* In₀.₈₇₅Ga₀.₁₂₅As₀.₂₅P₀.₇₅/In₀.₆₂₅Ga₀.₃₇₅As heterojunction on In₀.₆₈₇₅Al₀.₃₁₂₅P(001): ML-HSE06+SOC (remark: this method failed a lab check) conduction band discontinuity ΔE_c (positive if higher in In₀.₆₂₅Ga₀.₃₇₅As) -0.3 eV
* W₅ZrPd₂ [I4/mmm, No. 139]: ML-r²SCAN estimated bandgap energy 0.0 eV
* silver (Ag) [P6₃/mmc, No. 194], single gallium impurity atom: ML-r²SCAN solution energy referenced to the solute's elemental chemical potential -0.1 eV
* CoTa2O6 [P42/mnm]: ML-PBE0 estimated bandgap energy 4.7 eV